Machine-learning estimates for real and hypothetical materials

According to ML-DFT (r2SCAN), GaIn₂Ag₄ in C2/c has an unscreened Drude ħω_p of 6.11 eV.

At the ML-r2SCAN+rVV10 level, AuBTe in Cm shows an unscreened Drude ħω_p of 2.13 eV.

At the ML-DFT (r2SCAN) level, Zn₅Pd₃Sr₂ in Ibam shows an unscreened Drude ħω_p of 4.16 eV.

According to ML-DFT (r2SCAN), AgCo₂Ta in P4/mmm has an unscreened Drude ħω_p of 2.34 eV.

At the ML-DFT (r2SCAN) level, PbAg₄Ca₂Ge₃ in Pmm2 shows an unscreened Drude ħω_p of 4.47 eV.

According to ML-DFT (r2SCAN), AgAu₈P₂ in C2/m has an unscreened Drude ħω_p of 4.52 eV.

At the ML-DFT (r2SCAN) level, RhSnCu₂GaMnSr₆ in F4̄3m shows an unscreened Drude ħω_p of 2.51 eV.

According to ML-DFT (r2SCAN), AuPdTi₆ in Pm3̄ has an unscreened Drude ħω_p of 2.66 eV.

At the ML-DFT (r2SCAN) level, Ni₂Y₅Ge in I4/mcm shows an unscreened Drude ħω_p of 2.11 eV.

At the ML-DFT (r2SCAN) level, Ni₄Y₃B₄P₃ in I4/mmm shows an unscreened Drude ħω_p of 3.63 eV.

According to ML-DFT (r2SCAN), Au₃RhRuV₂Pa₆ in I4/mmm has an unscreened Drude ħω_p of 2.60 eV.

According to ML-DFT (r2SCAN), Ba₁₄Ge₉C in C2/m has an unscreened Drude ħω_p of 0.98 eV.

At the ML-DFT (r2SCAN) level, SnIn₃₂Ti₇Ta₈ in Amm2 shows an unscreened Drude ħω_p of 2.58 eV.

At the ML-DFT (r2SCAN) level, YCoTi₄N₂ in P6̄m2 shows an unscreened Drude ħω_p of 2.38 eV.

At the ML-DFT (r2SCAN) level, InAu₄Mg₅ in P4/mmm shows an unscreened Drude ħω_p of 8.08 eV.

According to ML-DFT (r2SCAN), Pt₈Co₂Sb in C2/m has an unscreened Drude ħω_p of 3.54 eV.